{"compound": "RaLu2Sc6Te3Se10", "space_group": "P21/c", "system": "Ra vacancy", "method": "ML-DFT-HSE06", "remark": "further charges may be stable", "transition level above valence band (0/-1) [eV]": 0.03}
{"compound": "K12Ni2W3O17", "space_group": "P-1", "method": "ML-DFT-HSE06", "estimated band gap [eV]": 3.83}
{"compound": "Ba3Cu2Au4", "space_group": "C2/m", "method": "ML-DFT-r2SCAN", "estimated band gap [eV]": 0.00}
{"compound": "amorphous zirconium-calcium-titanium alloy (44 at.% Zr, 36 at.% Ca and 20 at.% Ti)", "method": "ML-DFT-r2SCAN", "remark": "a learned potential made the glass", "formation energy [eV/atom]": 0.27}